| Compound | Space group | Method | Longitudinal wave velocity [km s⁻¹] |
|---|---|---|---|
| In4SbP3 | Amm2 | ML-r²SCAN+rVV10 | 4.5 |